Ti16Mn12Ge4B4NO3 [P4mm]
functional: ML-DFT-r2SCAN
G: 108 GPa

RuW7 [Im-3m]
functional: ML-DFT-PBEsol
G: 150 GPa

Na2MnGe2S6 [Cc], (001)-oriented surface
functional: an ML model of the study of adsorption in HSE06+D4 (starting from r2SCAN's structures)
adsorption energy E_ads of CO calculated using HSE06 with the D4 dispersion correction: -0.33 eV

YSe3 bilayer
functional: ML-r2SCAN+rVV10
remark: this method failed a lab check
work of separation: 0.372 J/m^2